Task: estimate the ML-r2SCAN+rVV10 result for ZnAl2Te4(001) grown on RuSb2(101), coincidence cell 3 (remark: this method failed a lab check).
Answer: interfacial work of separation 1.10 J m⁻²

Q: What does ML-r2SCAN+rVV10 give for GaAs(110) grown on ZnGa2Te4(100) (remark: this method failed a lab check)?
A: The interfacial work of separation is 0.28 J m⁻².

Task: estimate the ML-r2SCAN+rVV10 result for Fm-3m LiBr(100) on P4/ncc Sr3SiO5(101) (remark: this method failed a lab check).
Answer: interfacial work of separation 0.88 J m⁻²

Q: What does ML-r2SCAN+rVV10 give for VRh3(111) grown on rhombohedral LaAlO3(0001) (remark: this method failed a lab check)?
A: The interfacial work of separation is 1.59 J m⁻².

Task: estimate the ML-r2SCAN+rVV10 result for MoO3(100) grown on Cr(111) (remark: this method failed a lab check).
Answer: interfacial work of separation 3.11 J m⁻²

Q: What does ML-r2SCAN+rVV10 give for Ca2SiO4(100) grown on ZrC(100) (remark: this method failed a lab check)?
A: The interfacial work of separation is 0.96 J m⁻².

Q: What does ML-r2SCAN+rVV10 give for Ru2Si(001) grown on tetragonal BaTiO3(110) (remark: this method failed a lab check)?
A: The interfacial work of separation is 1.51 J m⁻².

Q: What does ML-r2SCAN+rVV10 give for tetragonal ZrO2(001) grown on Ba3SiO5(110) (remark: this method failed a lab check)?
A: The interfacial work of separation is 1.65 J m⁻².

Task: estimate the ML-r2SCAN+rVV10 result for CaTa4O11(11-20) grown on PtCoO2(01-12) (remark: this method failed a lab check).
Answer: interfacial work of separation 1.40 J m⁻²

Q: What does ML-r2SCAN+rVV10 give for NdSb(100) grown on LaH2(110) (remark: this method failed a lab check)?
A: The interfacial work of separation is 1.01 J m⁻².

Q: What does ML-r2SCAN+rVV10 give for Fm-3m RbCl(100) on Cmce KO(010) (remark: this method failed a lab check)?
A: The interfacial work of separation is 0.29 J m⁻².

Task: estimate the ML-r2SCAN+rVV10 result for P63/mmc Ta2AlC(0001) on Pm-3m AuZn(100) (remark: this method failed a lab check).
Answer: interfacial work of separation 4.04 J m⁻²